In0.5625Al0.4375As0.875Sb0.125/In0.625Ga0.375As0.125P0.875 on InP(001) by ML-HSE06+SOC (remark: this method failed a lab check) => valence band offset of In₀.₅₆₂₅Al₀.₄₃₇₅As₀.₈₇₅Sb₀.₁₂₅ with respect to In₀.₆₂₅Ga₀.₃₇₅As₀.₁₂₅P₀.₈₇₅ 0.25 eV
In0.4375Ga0.5625As/Al0.6875Ga0.3125As on InP(001) by ML-HSE06+SOC (remark: this method failed a lab check) => valence band offset of In₀.₄₃₇₅Ga₀.₅₆₂₅As with respect to Al₀.₆₈₇₅Ga₀.₃₁₂₅As 0.23 eV
Al0.5Ga0.5Sb/InSb on In0.5625Al0.4375Sb(001) by ML-HSE06+SOC (remark: this method failed a lab check) => valence band offset of Al₀.₅Ga₀.₅Sb with respect to InSb -0.18 eV
interface of InAs with InGaP (75% In) on a (110) GaP₀.₈₁₂₅Sb₀.₁₈₇₅ substrate by ML-HSE06+SOC (remark: this method failed a lab check) => valence band offset of InAs with respect to In₀.₇₅Ga₀.₂₅P 0.77 eV
interface of In₀.₅Al₀.₀₆₂₅Ga₀.₄₃₇₅As with In₀.₈₁₂₅Al₀.₁₈₇₅As₀.₆₈₇₅P₀.₃₁₂₅ on a (001) InP substrate by ML-HSE06+SOC (remark: this method failed a lab check) => valence band offset of In₀.₅Al₀.₀₆₂₅Ga₀.₄₃₇₅As with respect to In₀.₈₁₂₅Al₀.₁₈₇₅As₀.₆₈₇₅P₀.₃₁₂₅ 0.15 eV
interface of InGaN (18.75% In) with AlN on a (101̄0) Mg₀.₃₇₅Zn₀.₆₂₅O substrate by ML-HSE06+SOC (remark: this method failed a lab check) => valence band offset of In₀.₁₈₇₅Ga₀.₈₁₂₅N with respect to AlN 0.76 eV
interface of In₀.₃₁₂₅Al₀.₆₈₇₅As₀.₀₆₂₅P₀.₉₃₇₅ with AlGaAs (12.5% Al) on a (110) Ge substrate by ML-HSE06+SOC (remark: this method failed a lab check) => valence band offset of In₀.₃₁₂₅Al₀.₆₈₇₅As₀.₀₆₂₅P₀.₉₃₇₅ with respect to Al₀.₁₂₅Ga₀.₈₇₅As -0.73 eV
interface of Al₀.₇₅Ga₀.₂₅As₀.₄₃₇₅P₀.₅₆₂₅ with SiGe (15.625% Ge) on a (110) GaAs substrate by ML-HSE06+SOC (remark: this method failed a lab check) => valence band offset of Al₀.₇₅Ga₀.₂₅As₀.₄₃₇₅P₀.₅₆₂₅ with respect to Si₀.₈₄₃₇₅Ge₀.₁₅₆₂₅ -0.62 eV
InAs0.75Sb0.25/In0.625Al0.375As on GaSb(001) by ML-HSE06+SOC (remark: this method failed a lab check) => valence band offset of InAs₀.₇₅Sb₀.₂₅ with respect to In₀.₆₂₅Al₀.₃₇₅As 0.34 eV
In0.0625Al0.9375Sb/In0.0625Ga0.9375Sb on AlSb(110) by ML-HSE06+SOC (remark: this method failed a lab check) => valence band offset of In₀.₀₆₂₅Al₀.₉₃₇₅Sb with respect to In₀.₀₆₂₅Ga₀.₉₃₇₅Sb -0.44 eV
interface of MgSSe (62.5% Se) with MgSe on a (001) InP substrate by ML-HSE06+SOC (remark: this method failed a lab check) => valence band offset of MgS₀.₃₇₅Se₀.₆₂₅ with respect to MgSe -0.14 eV
interface of ZnCdS (18.75% Zn) with GaAs₀.₁₈₇₅P₀.₁₈₇₅Sb₀.₆₂₅ on a (110) InP substrate by ML-HSE06+SOC (remark: this method failed a lab check) => valence band offset of Zn₀.₁₈₇₅Cd₀.₈₁₂₅S with respect to GaAs₀.₁₈₇₅P₀.₁₈₇₅Sb₀.₆₂₅ -1.82 eV